Estimates, from a fitted model

# ML-estimated band gap [eV]; ML-estimated total thermal conductivity [W/(cm K)]; ML-estimated linear thermal expansion coefficient [×10⁻⁶ K⁻¹]; ML-estimated Knoop hardness [HV]; ML-estimated formation energy [eV/atom]
RbHo2Ag3S5 is 2.36 0.0073 14 160 -1.36
Eu3In2Ge3O12 is 2.50 0.0354 7.3 900 -2.51
In2BAs3O12 is 4.25 0.0441 9 534 -1.75
Li2SrSiS4 is 4.34 0.0225 16 300 -1.60
BiOCl0.13I0.87 is 1.73 0.0089 22 140 -1.02
Li8SC2 is 2.12 0.0339 24 300 -0.44
Mo0.26W0.74S1.64Se0.36 is 1.95 0.425 7.5 588 -0.88
BiP0.05V0.95O4 is 2.52 0.0183 10 430 -1.97
V1.98Si0.02O5 is 2.20 0.0381 16 559 -2.31
Mg2SiS2.8O1.2 is 4.96 0.0271 10 420 -1.90
Cs2ZrBr4.8Cl1.2 is 3.68 0.00495 36 80 -2.03
HfGeS1.28Te2.72 is 0.81 0.0107 12 230 -0.73
EuLi2SiSe4 is 2.44 0.0148 16 210 -1.42
ErTlO0.4S1.6 is 2.02 0.0100 15 210 -1.85
Na0.98K0.02Nb2PS10 is 1.77 0.0147 19 230 -0.77
Cu1.4Ag0.6ZnSnSe4 (space group I-4) is 0.96 0.0160 9 220 -0.47
Rb2Zn3Te4 is 2.59 0.0087 23 110 -0.83
Rb2HgSe2(H2S)2 is 2.42 0.0071 24 80 -0.55
Ce0.62Zr0.38O2 is 3.24 0.077 10 900 -3.79
SrHfGe3Te9 is 0.54 0.0052 13 180 -0.54
BaMgFe4O8 is 2.52 0.0419 9 537 -2.15
KTbSe2 is 3.02 0.0267 16 160 -2.00
Fe2TeO2 is 1.09 0.064 15 380 -1.09
V3MnTe4 (space group P-1) is 0.63 0.0236 13 240 -0.54